Estimates from a network trained on simulations for real and hypothetical materials (not first-principles results):

When tetragonal Zr2NiPt3Si4 (space group P4/nmm) is calculated with ML-r²SCAN, the estimated E_g is 0.00 eV. We ran ML-r²SCAN on orthorhombic Zn6AuSi (space group Amm2) and found that its estimated E_g is 0.00 eV.